Estimates, from a fitted model

Columns: ML-estimated refractive index n; ML-estimated θ_D [K]
CrPbS4: 3.44 223
RbZnCl3: 1.61 174
KGe2BiO6: 1.87 320
CsYTe2: 2.56 174
Li0.06Cs0.94TiPO5: 1.87 449
RbSb3Se2O12: 1.83 296
Cs3NaW2O8: 1.68 200
LiCrGa2Si2O9: 1.76 584
olivine-type Mg2SiSe4: 2.37 283
Pb2SiCl2O3: 2.03 205
Ca2NF0.4I0.6: 2.19 358
Ca3.5Sm0.5Bi3: 3.73 187
F12FeTa2: 1.50 232
Li2Ta4S4O19: 1.86 336
monoclinic Ga1.7Nd0.3O3 (C2/m, No. 12): 1.93 492
Te7Au3I3Br: 3.56 137
rubidium strontium fluoride (RbSrF3): 1.39 295
(OH4)2ZnCl6: 1.55 219
Al2SiO4.09F1.9H0.1: 1.60 836
Gd2Os2O7 (Fd-3m): 2.80 414
F3GaH2O2Pb: 1.73 295
Cs4CdI6: 1.79 95.7
rhombohedral TeCO (R3m, No. 160): 1.93 136
NaBe4NbO7: 1.86 730
BaCs2O2: 1.95 149
YbRhO3: 2.94 395
Mg3Al2Ti3O12: 2.01 704
K2SiNiSe3S: 2.26 196
Li2Tl3Cl5: 1.94 149
MgAl1.8Sc0.2O4 (Pnma): 1.76 865
LaSe4O: 2.98 201
GdCdI2Br3: 2.03 125